Predictions of a model fitted to DFT for known or invented materials.

compound	symmetry	case	theory	remark	result
β-Al0.75In0.25GaO3/β-Al1.5Ga0.5O3 on β-Al0.75Ga1.25O3(−201)	-	-	an ML model of a dielectric-dependent hybrid+SOC	this method failed a lab check	valence band offset (first layer relative to the second layer) 0.52 eV
interface between CaSi and Ge(100)	-	-	ML-r²SCAN with HSE06 band edges	this method failed a lab check	barrier height Φ_Bn 0.43 eV
Ti₄NbAl	Pmma, orthorhombic	-	ML-r²SCAN	-	ω_p 2.30 eV
NaLuS₂(10-14) covered by AgCl(100)	-	-	ML-r²SCAN+rVV10	this method failed a lab check	ideal work of separation 1.06 J/m²
Mg₃CoV₁₆O₃₆	I4, tetragonal	-	ML-r²SCAN+U	-	effective mass (holes) 16.7 m₀
LuAl₃O₆	C2/c, monoclinic	-	ML-HSE	-	estimated energy band gap 6.20 eV
calcium metavanadate (CaV₂O₆)	C2/m, monoclinic	-	ML-r²SCAN+U	-	total (electronic + ionic) dielectric constant 10.2
YPdGe	Pnma	(101) surface	ML-r²SCAN	-	vacuum work function 3.13 eV